Estimates, from a fitted model

Columns: ML-estimated band gap [eV]; ML-estimated atomic volume [Å³]; ML-estimated dielectric constant ε_∞
Hf<sub>0.75</sub>Pt<sub>0.25</sub>O<sub>2</sub>: 2.80, 11.46, 4.99
BaNd<sub>2</sub>S<sub>4</sub>: 2.77, 25.9, 6.0
Gd2BaSe4: 2.22, 28.6, 6.7
TlTaS<sub>2.88</sub>Se<sub>0.12</sub>: 0.81, 23.5, 9.7
ILa<sub>3</sub>O<sub>4</sub>: 4.70, 20.2, 4.35
Y<sub>2</sub>Si<sub>1.95</sub>Eu<sub>0.05</sub>O<sub>7</sub>: 6.89, 12.85, 3.02
Ir<sub>2</sub>MgSe<sub>4</sub>: 1.17, 21.0, 9.5
NaNbBr6: 1.99, 31.0, 4.44